SbSe2 (C2/m) by ML-r2SCAN+rVV10 (remark: without LO-TO splitting) => highest zone-center phonon 272 cm⁻¹